Estimates only: a machine-learned model predicted what each named method would give, and no value below is a calculation or measurement. Some random noise has been added.

Q: What is the surrogate r²SCAN work of separation (relaxed, with the impurity staying on whichever surface gives the lower energy) for a film of Tl(0001) on Si2N2O(110) (sinoite structure) with F at 2.0 atoms per nm² at the interface (remark: not checked against measurements)? A: 1.10 J/m2.
Q: What is the surrogate r²SCAN+rVV10 interfacial work of separation (both surfaces relaxed, impurity retained by the one that binds it more strongly) for Sr-ended SrVO3(001) (cubic perovskite structure) covered first with 13.7 atoms of H per square nanometre and then with In(101) (remark: this method has passed no lab check, and failed one on pairs that react)? A: 0.3 J/m2.
Density functional theory with surrogate r²SCAN puts the relaxed work of separation (cost per unit area of detaching the film, with the impurity on the more favourable face) for Au(001) bonded to YF3(111) (β-YF3 structure) with 5.0 S atoms per square nanometre in between (remark: not checked against measurements) at about 0.00 J/m2.
Next is Sc(0001) deposited over Cl at an areal density of 12.9 nm^-2 on TaN-ended TaN(0001) (ε-TaN structure) (remark: not checked against measurements), where surrogate r²SCAN puts the relaxed separation work at about 0.3 J/m2.
We report the surrogate r²SCAN+rVV10 relaxed work of separation (impurity left on the energetically preferred surface) for SiO2(0001) (quartz structure) covered first with a sheet density of 7.8e14 N atoms per cm² and then with Rh(001) (remark: this method failed a lab check: a work of adhesion's change between two substrates) as 0.5 J/m2.
For Ir(001) deposited over 1 ML of H on TiO2-ended BaTiO3(001) (cubic perovskite structure) (remark: this method failed a lab check: a work of adhesion's change between two substrates), the surrogate r²SCAN+rVV10 work of separation (relaxed, with the impurity staying on whichever surface gives the lower energy) is 0.7 J/m2.
[surrogate r²SCAN+rVV10] The relaxed interfacial work of separation for a layer of Rh(111) on a substrate of ZrO2(-111) (baddeleyite structure) with Cr at an areal density of 11.3 nm^-2 sandwiched between them (remark: this method failed a lab check: a work of adhesion's change between two substrates) is 2.20 J/m2.
In the surrogate r²SCAN+rVV10 description of Ir(111)/RuB2(110) (ruthenium diboride structure) with 7.6 atoms/nm² of F between film and substrate (remark: this method has passed no lab check, and failed one on pairs that react), the relaxed separation energy per unit area is 0.33 J/m2.
Using surrogate r²SCAN, we find that the impurity-modified work of separation for Cu(111)/NiGe(111) (MnP structure) with 3/4 ML of Cr between film and substrate (remark: not checked against measurements) is about 3.06 J/m2.
Going by surrogate r²SCAN, the film-substrate work of separation (including relaxation, with the impurity remaining on the surface where it is more stable) for the NiAl(110)/B-ended ZrB2(0001) (aluminium diboride structure) interface after the addition of 11.5 atoms of O per square nanometre (remark: not checked against measurements) should be 0.6 J/m2.
Result for NiAl(110) in contact with Si-ended CoSi(111) (FeSi structure) across an interface containing B at a dose of 1.1e15 cm^-2 (remark: not checked against measurements), surrogate r²SCAN level, impurity-modified work of separation: about 2.3 J/m2.
Next is an overlayer of Cu(001) on Si2N2O(010) (sinoite structure) with S at 10.5 atoms per nm² at the buried interface (remark: this method failed its lab check), where surrogate r²SCAN+rVV10 puts the relaxed adhesion energy (work per area to split the interface, minimized over which surface keeps the impurity) at about 0.9 J/m2.
For Sb(0001) on HfO2(-111) (baddeleyite structure) with B at an areal density of 9.2 nm^-2 between them (remark: this method failed a lab check: a work of adhesion's change between two substrates), surrogate r²SCAN+rVV10 gives the work of adhesion (energy per area to part the interface into relaxed surfaces, leaving the impurity where the energy is lower) as 0.4 J/m2.
For MoSi2(001) (molybdenum disilicide structure) covered first with 1.1e15 Cl atoms per square centimetre and then with Re(0001) (remark: this method has passed no lab check, and failed one on pairs that react), we find the surrogate r²SCAN+rVV10 relaxed separation work (lower of the values for leaving the impurity on the film or on the substrate) to be 1.07 J/m2.
What does surrogate r²SCAN give for the relaxed separation work (lower of the values for leaving the impurity on the film or on the substrate) of the Cr(110)/Sn-ended Zr2SnC(0001) (211 MAX structure) junction incorporating 12.2 C atoms per square nanometre (remark: not checked against measurements)? about 1.6 J/m2.
The short answer is that the surrogate r²SCAN+rVV10 relaxed work of separation (cost per unit area of detaching the film, with the impurity on the more favourable face) for the Ni(111)/ZrO2(001) (baddeleyite structure) interface after the addition of 9.9 C atoms per square nanometre (remark: this method failed a lab check: a work of adhesion's change between two substrates) is about 1.1 J/m2.
What does surrogate r²SCAN give for the relaxed work of separation (impurity left on the energetically preferred surface) of Al(111) on SrF2(110) (fluorite structure) with 5.7e14 atoms/cm² of O where the two meet (remark: not checked against measurements)? about 0.89 J/m2.
In the case of the Mo(110)/Na2O(111) (antifluorite structure) stack with 12.5 atoms of Cl per square nanometre between the layers (remark: not checked against measurements), the work of separation after relaxation from surrogate r²SCAN is about 0.57 J/m2.
